# Learned estimates of DFT results for real and hypothetical materials (not calculations)

tetragonal zinc orthotitanate, interstitial Zn (Zn<sub>i</sub>) diffusion, ion charge: 2, path: the easiest by ML-r²SCAN on a learned potential's paths → migration energy ΔE<sub>m</sub> 0.20 eV
TlCuFe2Se2S2 (Pm), thallium diffusion via vacancies, ion charge: 1, path: the easiest by ML-r²SCAN on a learned potential's paths → migration energy ΔE<sub>m</sub> 0.46 eV